| crystal | space group | functional | formation energy with spin-orbit coupling [eV/atom] |
|---|---|---|---|
| Nb3SeBr3Cl4 | P3m1 | ML-r2SCAN+rVV10 | -1.4 |